Output of a DFT surrogate for possibly hypothetical materials (not calculations)

We ran ML-r2SCAN+rVV10 on amorphous Si-Hf-Mg-O-N (cation ratio Si:Hf:Mg = 49:46:5, N/(N+O) = 0.5) (remark: a learned potential made the glass) and found that its E-modulus is 152 GPa.
We ran an ML model of a learned potential on amorphous Si54Y46 oxynitride with 23% N and found that its density (d) is 3.9 g cm⁻³.
When copper zirconate (CuZrO₃) (#12) (at 300 K) is calculated with ML-r2SCAN+rVV10, the kL (no isotope scattering) is 8 W/(m·K).
We ran ML-DFT (r2SCAN) on the (10-14) surface of RbK2Pt8 (P63/mmc) and found that its WF is 3.6 eV.
We ran ML-r2SCAN+rVV10 on the (100) surface of NaPtAl2 (Pnma) and found that its surface energy σ is 0.9 J/m^2.
When C₂₀H₂₀N₁₀NiO₂S₄ (#2) is calculated with ML-r2SCAN and r2SCAN+rVV10, the ε∞ is 3.3.
We ran ML-r2SCAN+rVV10 with HSE06 band edges on I41/a BaWO4(101) on P-3m1 CaMg2Bi2(10-11) and found that its ΔEv (BaWO₄ relative to CaMg₂Bi₂) is -5.4 eV.
We ran ML-RPBE on an Y₂Co₂Ge₃(130) slab (#63) and found that its *OH adsorption energy ΔE from RPBE is -1.4 eV.
We ran ML-r2SCAN+rVV10 on YCrNbO7 (P21/c) and found that its electron effective mass m* is 5 mₑ.
We ran ML-r2SCAN+rVV10 on Bi₃SI₃F₄ (#3) and found that its estimated band gap Eg is 2.1 eV.
We ran ML-r2SCAN+rVV10 on Li3Tl3Br2Cl6 (Pm-3m) and found that its bulk modulus B0 is 29 GPa.
When a Pm dopant on a Te site (Pm_Te) in CoZnTe₂ (#115) (in the growth that favours it most) is calculated with ML-r2SCAN+rVV10 with HSE06 band edges (remark: further charges may be stable), the E_form (EF at midgap) is 3.6 eV.
When La2YPd4Sn3 (P-4m2) is calculated with ML-DFT (r2SCAN), the estimated band gap Eg is 0.0 eV.
When ZrTeS in bilayer form is calculated with ML-r2SCAN+rVV10 (remark: this method failed a lab check), the ideal work of separation is 0.28 J/m^2.
When a Sc₂Cu₈VAu₁₃(101) slab (#99) is calculated with ML-DFT (r2SCAN), the surface energy σ is 1.2 J/m^2.
We ran ML-r2SCAN with HSE06 band edges on the LaB₆–InGaAs₂(110) interface (remark: this method failed a lab check) and found that its Ec − EF at the interface is -0.1 eV.